Q: What does ML-r2SCAN+rVV10 give for the (130) surface of V4GeC2 in Cmcm?
A: The work function is 4.50 eV.